AgCuGaBS4 [I-4] | ML-r²SCAN | r2SCAN high-frequency relative permittivity: 7.09
(10-1) Sr3Ge2P4 surface [P21/c, #14], from the bulk band edges | ML-HSE06 | IP: 4.19 eV